{"formula": "CaCrF₅", "sg": "#15", "xc": "ML-r2SCAN", "effective hole mass [m_e]": 15}
{"formula": "Pr₆Hf₃PtS₁₇", "sg": "#166", "case": "(0001) facet, from the bulk band edges", "xc": "ML-HSE06", "remark": "4f levels left out", "ionization potential [eV]": 6.3}
{"formula": "amorphous silicon aluminum titanium oxide (Si₀.₄₃Al₀.₃₂Ti₀.₂₅O₁.₈₄)", "xc": "an ML model of a learned potential", "mass per unit volume [g/cm^3]": 2.7}
{"formula": "a-Te-As-Se-Sb (20 at.% As, 15 at.% Se and 10 at.% Sb, balance Te)", "xc": "ML-r²SCAN+D3", "remark": "a learned potential made the glass", "per-atom formation energy [eV per atom]": 0.1}
{"formula": "amorphous Co76Zr21Cr3", "xc": "ML-r2SCAN", "remark": "a learned potential made the glass", "density (d) [g/cm^3]": 8.2}
{"formula": "CdMnSnO₄", "sg": "#91", "case": "Cd interstitial migration, ion charge: 3, path: the easiest", "xc": "ML-HSE06 on a learned potential's paths", "activation barrier for hopping [eV]": 0.2}
{"formula": "monolayer SnO/graphite interface", "xc": "ML-r²SCAN+rVV10", "rigid work of separation [J/m2]": 0.2}
{"formula": "SiC (110) [F4̄3m]/CsCl-type HoRh (110) interface", "xc": "ML-r²SCAN+rVV10", "remark": "this method failed a lab check", "separation work [J/m2]": 3.4}
{"formula": "Rb₃KBa₂Cu₂", "sg": "#143", "xc": "ML-r2SCAN", "incompressibility [GPa]": 8}
{"formula": "Hg₉O₂F₁₄", "sg": "#147", "xc": "ML-r²SCAN+rVV10", "effective hole mass [m_e]": 6}
{"formula": "a-Sn-Ge-Zn-O (cation ratio Sn:Ge:Zn = 83:13:4)", "xc": "ML-r2SCAN", "remark": "a learned potential made the glass", "dielectric constant κ (static)": 14}
{"formula": "K₈Co₃S₈", "sg": "#12", "xc": "ML-r2SCAN", "shear elastic modulus [GPa]": 11}
{"formula": "Na₂VN", "sg": "#12", "xc": "ML-r²SCAN+rVV10", "incompressibility [GPa]": 31}
{"formula": "Sr2Ca6MgBe3Ni8", "sg": "Immm", "case": "(011) surface", "xc": "ML-r2SCAN", "work function [eV]": 2.7}
{"formula": "cubic ZrB₁₂ (100)/hexagonal InN (101̄0)", "xc": "ML-r²SCAN+rVV10 with HSE06 band edges", "remark": "this method failed a lab check", "n-type Schottky barrier height [eV]": -0.8}
{"formula": "La/β-Ga₂O₃ (100) contact", "xc": "ML-r2SCAN", "interfacial energy γ [J/m2]": -6.3}
{"formula": "amorphous scandium lanthanum niobium oxide (Sc₀.₄₉La₀.₃₆Nb₀.₁₅O₁.₆₅)", "xc": "ML-r2SCAN", "remark": "a learned potential made the glass", "dielectric constant κ (static)": 24}
{"formula": "Ca3SiGe2O9", "sg": "P-1", "xc": "ML-r²SCAN+U", "average electron effective mass [m_e]": 0.5}
{"formula": "Li₂₀Sr₁₀GeMn₈O₃₆(O₂)₂", "sg": "#1", "case": "(11̄1) facet", "xc": "ML-r2SCAN", "γ_surf [J/m2]": 0.9}
{"formula": "cubic BaF₂ (110)/cubic InP (100) interface", "xc": "ML-r²SCAN+rVV10", "remark": "this method failed a lab check", "separation work [J/m2]": 0.6}
{"formula": "FrK₂Ag₃As₂", "sg": "#166", "xc": "ML-r²SCAN+rVV10", "effective hole mass [m_e]": 0.7}
{"formula": "a-Se-P-Te (11 at.% P and 9 at.% Te, balance Se)", "xc": "ML-r2SCAN", "remark": "a learned potential made the glass", "dielectric constant κ (static)": 12}
{"formula": "MgZn₂S₃", "sg": "#8", "xc": "ML-r2SCAN", "effective hole mass [m_e]": 1.2}
{"formula": "InMoV₂", "sg": "#156", "xc": "ML-PBEsol", "estimated energy band gap [eV]": 0.0}
{"formula": "monoclinic TaSb₂ (001)/tetragonal Ba₂HfS₄ (001) interface", "xc": "ML-r²SCAN+rVV10", "remark": "this method failed a lab check", "separation work [J/m2]": 1.1}
{"formula": "Cu₁₂Re₄Si₆Ag₃", "sg": "#139", "xc": "ML-r2SCAN", "estimated energy band gap [eV]": 0.0}
{"formula": "CaLaAgTeSe₂", "sg": "#63", "xc": "ML-r²SCAN+rVV10", "estimated energy band gap [eV]": 1.4}
{"formula": "tetragonal K₂PtCl₄ (100)/TiO₂ (112) [I4₁/amd] interface", "xc": "ML-r²SCAN+rVV10 with HSE06 band edges", "barrier height for holes going from the film to the substrate [eV]": 2.7}
{"formula": "Pb on GaAs(110)", "xc": "ML-r2SCAN", "interfacial energy γ [J/m2]": 0.6}
{"formula": "CaLaAgSe₂S", "sg": "#62", "xc": "ML-r²SCAN+rVV10", "average electron effective mass [m_e]": 0.9}
{"formula": "amorphous Y41Fe39Mg20 oxide", "xc": "ML-r²SCAN+rVV10", "remark": "a learned potential made the glass", "energy of formation ΔE_f [eV per atom]": -3.0}
{"formula": "Sr0.5Ca0.5Zr0.75Hf0.25O3/KTaO3 on KTaO3(001)", "xc": "an ML model of a dielectric-dependent hybrid+SOC", "remark": "this method failed a lab check", "barrier height for holes going from the first layer to the second layer [eV]": -0.3}